Rough figures, taken from calculations and perturbed at random

| Crystal | Symmetry | System | Functional | Remark | Result |
|---|---|---|---|---|---|
| beta-Ga2O3 | C2/m | nearest-neighbor pair of tin at a gallium site and chlorine replacing an oxygen atom | approximate HSE06 | at or just beyond a band edge in HSE06 | transition level above valence band (+2/0) 4.84 eV |
| cubic BAs | F-43m | nearest-neighbor pair of the As vacancy and a C_As substitution | approximate HSE06 | C_As–v_As(0) can rearrange into a lower defect; at or just beyond a band edge in HSE06 | transition level above valence band (+1/0) -0.23 eV |
| wurtzite GaN | P63mc | Mn_Ga substitutional defect and F at a site normally held by N side by side | approximate HSE06 | - | binding energy evaluated at the valence band's top -0.47 eV |
| α-quartz SiO2 | - | C on O's site next to interstitial Na | approximate HSE06 | C_O–Na_i(+3) may not be converged; the host may rearrange around C_O–Na_i(+3) | binding energy of the +3 complex -1.49 eV |